## As₂Fe₂NiO₈ in P2₁/c, #14, evaluated at temperature T = 300 K
ML-r2SCAN+U results
lattice thermal diffusivity: 2.12 mm²/s

## ordered LuAl₀.₅Ga₀.₅O₃ in Cm, #8, evaluated at temperature T = 300 K
ML-r²SCAN results
lattice thermal diffusivity: 3.49 mm²/s

## As₃FeGeO₁₂Zn in R3c, #161, evaluated at temperature T = 300 K
ML-r2SCAN+U results
lattice thermal diffusivity: 0.98 mm²/s

## RuS2 in Pa-3, at 300 K
ML-r²SCAN results
lattice thermal diffusivity: 13.7 mm²/s